Surrogate-model predictions.

Nb<sub>2</sub>PtS<sub>6</sub> in #12 by ML-r2SCAN+rVV10 → electrical resistivity times electron MFP 67 ×10⁻¹⁶ Ω m²
Ca<sub>7</sub>SnGe<sub>2</sub>Co<sub>2</sub> in #33 by ML-r2SCAN → electrical resistivity times electron MFP 74 ×10⁻¹⁶ Ω m²
Ti<sub>2</sub>Cr<sub>3</sub>Co in #166 by ML-r2SCAN → electrical resistivity times electron MFP 12 ×10⁻¹⁶ Ω m²
MgNbZn<sub>6</sub> in #123 by ML-r2SCAN → electrical resistivity times electron MFP 15 ×10⁻¹⁶ Ω m²
La15YTm2Fe6 in P42/mmc by ML-r2SCAN → electrical resistivity times electron MFP 30 ×10⁻¹⁶ Ω m²
SmSbZn in #62 by ML-r2SCAN → electrical resistivity times electron MFP 104 ×10⁻¹⁶ Ω m²
Y<sub>6</sub>NiRh in #26 by ML-r2SCAN → electrical resistivity times electron MFP 38 ×10⁻¹⁶ Ω m²
CaYPd<sub>2</sub>P<sub>2</sub> in #164 by ML-r2SCAN → electrical resistivity times electron MFP 25 ×10⁻¹⁶ Ω m²